# Output of a DFT surrogate for known or invented materials (not calculations)

Calculations on Br$_{8}$K$_{2}$MnO$_{2}$Os (space group P2$_{1}$/c) with ML-r2SCAN yield a vibrational contribution to the free energy at 298 K of -42 meV/atom.

With ML-r²SCAN+rVV10, we obtain for Ag$_{2}$GaSbTe$_{4}$ (space group Fmm2) a DOS at E$_{F}$ with SOC of 0.0287 per eV per atom.

With ML-r²SCAN+rVV10, we obtain for C$_{7}$H$_{10}$FN$_{3}$O$_{3}$S (space group P-1) an E$_{CB2}$ − E$_{CB1}$ of 0.07 eV.

With ML-HSE06, we obtain for H$_{3}$MgNa (space group Immm) a sub-gap reflectivity R of 0.079.

With ML-r2SCAN, we obtain for BaInNi$_{5}$P$_{2}$ (space group P4/mmm) a maximum Drude plasma frequency of 4.56 eV.

Calculations on a monoclinic NbAs$_{2}$(20-1)/rock-salt NdN(100) Schottky contact with ML-r²SCAN+rVV10 with HSE06 band edges (remark: this method failed a lab check; 4f levels left out) yield a p-type Schottky barrier of 0.65 eV.

Calculations on As$_{16}$GeSi$_{7}$Sn$_{4}$ (space group P2$_{1}$/c) with ML-r²SCAN+rVV10 yield an estimated direct band gap with SOC of 0.53 eV.

Calculations on MnO$_{5}$RhZr (space group P2$_{1}$/c) with ML-r²SCAN+U yield a maximum sphere-projected spin moment of 3.48 μ_B.

Calculations on NbTa$_{6}$ (space group R-3) with ML-r2SCAN yield a maximum Drude plasma frequency of 7.91 eV.

Calculations on GaRhRuTi (space group F-43m) with ML-r2SCAN yield a vibrational contribution to the free energy at 50 K of 37.4 meV/atom.

With ML-r2SCAN, we obtain for RbAgIrF6 (space group P-31c) a m* of holes parallel to the (001) plane of 13.6 m_0.

With ML-r2SCAN, we obtain for CrIr$_{3}$SbSc$_{3}$Zr$_{2}$ (space group P4mm) a daylight transmittance of a 10 nm film of 24.9 %.